Surrogate-model predictions

Q: What does ML-estimated r2SCAN+rVV10 give for P21/m titanium trisulfide (001) deposited on Ia-3 scandium oxide (110)?
A: The ideal work of separation is 0.6 J m-2.

Task: estimate the ML-estimated r2SCAN+rVV10 result for Pm-3n niobium-tin(100) deposited on Fm-3m sodium chloride (110) (remark: this method failed a lab check: work of separation).
Answer: ideal work of separation 0.7 J m-2

Q: What does ML-estimated r2SCAN+rVV10 give for P63/mmc Ru(0001) on Pm-3n Nb3Te(111)?
A: The ideal work of separation is 4.5 J m-2.

Q: What does ML-estimated r2SCAN+rVV10 give for Fm-3m magnesium oxide (100) deposited on P42/nmc zinc phosphide (001)?
A: The ideal work of separation is 0.5 J m-2.

Task: estimate the ML-estimated r2SCAN+rVV10 result for Cmcm Nb2B3(010) deposited on C2/c yttrium oxyorthogermanate (20-1) (remark: this method failed a lab check: work of separation).
Answer: ideal work of separation 2.1 J m-2

Task: estimate the ML-estimated r2SCAN+rVV10 result for F-43m Li2AgSb(100) deposited on I4/mmm barium orthostannate (001).
Answer: ideal work of separation 0.8 J m-2

Task: estimate the ML-estimated r2SCAN+rVV10 result for R-3c nickel carbide (10-14) deposited on I4/mmm indium(110).
Answer: ideal work of separation 3.2 J m-2

Q: What does ML-estimated r2SCAN+rVV10 give for P-4m2 InGaP2(100) [zincblende (110)] on Fm-3m PbTe(110)?
A: The ideal work of separation is 0.5 J m-2.

Q: What does ML-estimated r2SCAN+rVV10 give for Pm-3m Ni3Ge(111) on Fm-3m Th(100)?
A: The ideal work of separation is 3.3 J m-2.

Q: What does ML-estimated r2SCAN+rVV10 give for Pmmn copper monotelluride (001) deposited on P21/c molybdenum dioxide (100)?
A: The ideal work of separation is 0.4 J m-2.

Q: What does ML-estimated r2SCAN+rVV10 give for P6/mmm tantalum diboride (10-12) deposited on Fd-3m ZrW2(110)?
A: The ideal work of separation is 4.6 J m-2.

Task: estimate the ML-estimated r2SCAN+rVV10 result for P63/mmc samarium(0001) deposited on Fm-3m Co2FeAl(111).
Answer: ideal work of separation 3.8 J m-2